Predictions of a model fitted to DFT for known or invented materials (not simulated directly)

ML-r²SCAN+rVV10 predicts that CoAl(110)/NaTaO$_3$(010) (orthorhombic perovskite structure) (remark: this method failed a lab check) has an interfacial work of separation of 0.6 J/m².
ML-r²SCAN+rVV10 with HSE06 band edges predicts that monolayer GaSe/TiC(100) (remark: this method failed a lab check) has an electron Schottky barrier of 1.0 eV.
ML-r2SCAN gives the (20-21) facet of NaAuSe (P6$_3$/mmc) an E$_{surf}$ of 0.3 J/m².
ML-r2SCAN predicts that Ta$_4$WC (P4/mcc) has a shear modulus G of 117 GPa.
ML-GW (G0W0 from r²SCAN) predicts that AgVP2S6 (P2/c) has a predicted E$_{gap}$ of 1.2 eV.
ML-r2SCAN predicts that amorphous As68Ta23La9 oxynitride with 36% N (remark: a learned potential made the glass) has a ΔE$_{form}$ of -1.7 eV per atom.
ML-r2SCAN predicts that the (1 1 0) facet of Sc$_2$CuIn$_3$ (Pmm2) has an E$_{surf}$ of 1.1 J/m².
ML-r2SCAN gives the (0 0 1) facet of SrTa$_4$O$_6$ (P4/mmm) a r²SCAN ΔE$_{ads}$(F) of -2.6 eV.
ML-r2SCAN gives YRuZn4 (F-43m) a bare plasma frequency ω$_{pl}$ of 2.4 eV.
ML-r²SCAN+rVV10 predicts that (NH4)6Hg6FeF21 (R-3) has a predicted E$_{gap}$ of 2.2 eV.
ML-r2SCAN gives Zn$_2$HfO$_4$ (Pmn2$_1$) a bulk elastic modulus of 160 GPa.
ML-r2SCAN predicts that Ni$_5$CoSe$_8$ (F-43m) has a predicted E$_{gap}$ of 0.0 eV.
ML-r2SCAN predicts that Ba$_3$AlO$_4$F (I4/mcm) has a static relative permittivity of 22.
ML-r²SCAN+rVV10 predicts that Ce$_4$Mo$_3$ (I-43d) has a bare plasma frequency ω$_{pl}$ of 1.7 eV.
ML-r²SCAN+rVV10 gives Ge:H glass (3 at.% Ge and 97 at.% H, mass density 2.207 g cm⁻³) (remark: a learned potential made the glass) an E of 140 GPa.
ML-r2SCAN gives one tantalum and one cesium atom with their lattice sites swapped in CsTaN$_2$ (I-42d) (charge: 0) an energy required to interchange two atoms on nearby lattice sites of 7.2 eV.
ML-r²SCAN+U predicts that CaCrF$_6$ (R-3) has an effective mass of holes of 13 m0.
ML-r²SCAN+rVV10 predicts that Fm-3m Co2MnSn(100) on P-4m2 InGaP2(100) [zincblende (110)] (remark: this method failed a lab check) has an interfacial work of separation of 3.0 J/m².
ML-r²SCAN+rVV10 with HSE06 band edges predicts that a rhombohedral CdCl$_2$(0001)/orthorhombic Ca$_2$SiO$_4$(110) stack has a VBO (CdCl$_2$ relative to Ca$_2$SiO$_4$) of -2.2 eV.
ML-r²SCAN+rVV10 with HSE06 band edges predicts that Fm-3m Ag(100) on P-3m1 MgCl2(0001) (remark: this method failed a lab check) has an electron Schottky barrier of 1.7 eV.
ML-r²SCAN+rVV10 predicts that Fm-3m KBr(100) on R-3m YOF(0001) (remark: this method failed a lab check) has an interfacial work of separation of 0.3 J/m².
ML-r2SCAN predicts that the (011) surface of Ba3UN4 (Fmm2) has a VBM depth below vacuum of 1.9 eV.
ML-r2SCAN predicts that U2V2C3 (R-3) has a bulk elastic modulus of 183 GPa.
ML-r²SCAN+rVV10 predicts that Na$_2$Ag$_2$NpTe$_4$ (R3) (remark: without LO-TO splitting) has a top zone-centre optical mode of 173 cm^-1.